# Approximate values from a learned model for known or invented materials (not first-principles results)

ML-DFT-r2SCAN run on monoclinic strontium neodymium niobium oxide Sr₂NdNbO₆ (C2/m, monoclinic) finished: electron polaron mass = 1.65 mₑ
ML-DFT-r2SCAN run on Hf4TlCuTe4Se5 (Iba2) finished: electron polaron mass = 0.72 mₑ
ML-DFT-r2SCAN run on monoclinic calcium aluminum phosphide Ca₃Al₂P₄ (C2/c, monoclinic) finished: electron polaron mass = 1.06 mₑ
ML-DFT-r2SCAN run on triclinic AgPTeO₅ (P1̄, triclinic) finished: electron polaron mass = 2.96 mₑ